Task: estimate the ML-r2SCAN meta-GGA result for Mn4Ru9O3 (P6_3/mmc).
Answer: phonon free energy Fph(298 K) 5 meV/atom

Q: What does ML-r2SCAN meta-GGA give for Pd3Co2Ge4 (I4/mmm)?
A: The net magnetic moment μ is 0.001 Bohr magnetons per atom.

Task: estimate the ML-HSE06 hybrid DFT result for ZrNiZnO4 (P4_122).
Answer: predicted Eg (direct) 4.47 eV

Task: estimate the ML-r2SCAN meta-GGA result for Sc4P2S3 (C2/m) (at 300 K).
Answer: heat-capacity-weighted anharmonic phonon linewidth as a percentage of frequency 0.88

Q: What does ML-r2SCAN meta-GGA give for Pd3Si (I4/mmm)?
A: The reflectance at 633 nm is 61.0 %.

Task: estimate the ML-r2SCAN meta-GGA result for ScFeAl5 (P4/mmm).
Answer: maximum sphere-projected spin moment 1.57 μ_B

Q: What does ML-r2SCAN meta-GGA give for CaGa2O4 (Pnma)?
A: The electron polaron mass is 0.43 mₑ.

Q: What does ML-r2SCAN meta-GGA give for Ca12SnLa2 (P4/nbm)?
A: The interband contribution to ε2 at 2 eV is 8.1.